## V-Fe-Y compound V<sub>3</sub>Fe<sub>3</sub>Y in Fd-3m
ML-r2SCAN results
spin polarization P of the electric current: 23 %

## SrSi3Ni10Pt15 in Cmmm
ML-r2SCAN results
best-axis ρλ: 14.8 ×10⁻¹⁶ Ω m²

## Cu2AgAsS4 in Pna2_1
ML-HSE06 results
predicted smallest direct gap: 1.40 eV

## ilmenite-type CaSnO<sub>3</sub> (0001)/AlGaN<sub>2</sub> (010) [wurtzite (10-10)] interface
ML-r2SCAN+rVV10 with HSE06 band edges results
ΔE<sub>c</sub> (CaSnO<sub>3</sub> relative to AlGaN<sub>2</sub>): -1.37 eV

## La-Mn-Ni-Sn compound LaMn<sub>3</sub>Ni<sub>4</sub>Sn<sub>2</sub> in Cmmm
ML-r2SCAN results
stiffness matrix element C<sub>13</sub>: 79 GPa

## Mg3Pt2Ga in Ibam
ML-r2SCAN results
stiffness matrix element C<sub>44</sub>: 34.4 GPa

## Sr<sub>2</sub>PdO<sub>4</sub> (strontium palladium oxide) in I4<sub>1</sub>/acd, at 300 K
ML-r2SCAN results
percentage share of four-phonon interactions in the scattering of heat-conducting phonons: 11.1

## CdHgTe2 in R3m, Te on Cd's site, in the growth that favours it most
ML-r2SCAN+rVV10 with HSE06 band edges results
remark: further charges may be stable
formation energy in the +2 charge state with the Fermi level at the valence band maximum: 1.03 eV

## TiMoB<sub>3</sub> (titanium molybdenum boride) in Cmcm
ML-r2SCAN results
v<sub>m</sub>: 6.77 km s⁻¹

## As<sub>5</sub>O<sub>12</sub>S<sub>8</sub>Tl<sub>5</sub> in P1
ML-r2SCAN shifted to the HSE06 gap results
real refractive index (589 nm): 2.21

## Hf2Pd3Si4 in Cmce
ML-r2SCAN results
lowest of the three principal unscreened plasma energies: 2.46 eV

## ErSnRuN6F2 in P-1
ML-r2SCAN+rVV10 results
remark: 4f moments left out
largest sphere-integrated spin magnetic moment: 0.53 Bohr magnetons

## Po<sub>2</sub>SeSr<sub>3</sub> in P-3m1
ML-r2SCAN+rVV10 and r2SCAN results
centre of the most intense infrared absorption band: 116 cm^-1

## Ir5Ni7 in Cmmm
ML-r2SCAN results
stiffness matrix element C<sub>13</sub>: 199 GPa

## Ca-Pd-Au compound CaPd<sub>5</sub>Au<sub>6</sub> in Cmmm
ML-r2SCAN results
largest principal value of ω<sub>p</sub>: 5.13 eV

## AgAlO<sub>2</sub> (silver aluminum oxide) in I-42d, O self-interstitial (O<sub>i</sub>), in the growth that favours it most
ML-r2SCAN with HSE06 band edges results
remark: further charges may be stable
formation energy in the -1 charge state with the Fermi level at the valence band maximum: 4.64 eV

## MnO<sub>8</sub>P<sub>2</sub>Sr<sub>2</sub> in P3
ML-r2SCAN+U and HSE06 results
phonon contribution to the static permittivity: 7.9

## As<sub>2</sub>Te in P-3m1
ML-r2SCAN+rVV10 results
ε″ (interband, 1.5 eV): 52.8

## Y-Pt-Au compound Y<sub>8</sub>Pt<sub>2</sub>Au in C2/m
ML-r2SCAN results
T<sub>Debye</sub>: 210 K

## SeOCl2 in P21
ML-HSE06+D3 results
predicted smallest direct gap: 4.34 eV

## Mg<sub>24</sub>Zn<sub>7</sub>MnSe<sub>32</sub> (magnesium zinc manganese selenide) in P-43m
ML-r2SCAN+rVV10 results
Young's modulus (Y): 52 GPa

## Ho<sub>2</sub>Ni<sub>12</sub>P<sub>7</sub> (holmium nickel phosphide) in P-6
ML-r2SCAN results
shear sound velocity: 3.09 km s⁻¹

## Zn<sub>4</sub>Ti<sub>3</sub>O<sub>10</sub> (zinc titanium oxide) in Pbca
ML-r2SCAN results
shear sound velocity: 3.85 km s⁻¹

## Cd-In compound CdIn<sub>3</sub> in Cmcm
ML-r2SCAN results
shear sound velocity: 1.002 km s⁻¹

## ordered Cs<sub>1.5</sub>K<sub>0.5</sub>CO<sub>3</sub> in P-3m1
ML-r2SCAN+rVV10 shifted to the HSE06 gap results
optical absorption coefficient for vertical transitions at a wavelength of 589 nm: 0.0 per μm

## Ir2Nb2GaC3 in P63/mmc
ML-r2SCAN results
optical dielectric constant (imaginary part, 633 nm): 24.6

## Sr2SnCuO6 in I4/m, (101) surface
ML-r2SCAN results
filled surface-state position with respect to the VB maximum: 0.157 eV

## Rb<sub>2</sub>CdPdCl<sub>6</sub> (rubidium cadmium palladium chloride) in I4/mmm
ML-r2SCAN+rVV10 shifted to the HSE06 gap results
refractive index at 589 nm (E ⊥ c): 2.09

## Sc-Pt-Ag-Ga compound Sc<sub>3</sub>Pt<sub>2</sub>AgGa<sub>3</sub> in P-62m
ML-r2SCAN results
atomic volume: 17.6 Å³ per atom

## Tb(HCO<sub>2</sub>)<sub>3</sub> in R3m
ML-r2SCAN results
Poisson ratio: 0.314

## Ba<sub>3</sub>Fe<sub>3</sub>Hf<sub>2</sub>NbO<sub>14</sub> in P321
ML-r2SCAN+U and HSE06 results
absolute value of the hydrostatic piezoelectric charge coefficient: 0.13 pC/N

## Ga2HfSiO4(AsO4)2 in Imma
ML-r2SCAN results
net magnetization: 0.000 Bohr magnetons per atom